crystal  symmetry  method  shear modulus G [GPa]
Sr₂Pt₄CuGa₃  P4̄m2  ML-r²SCAN  28.5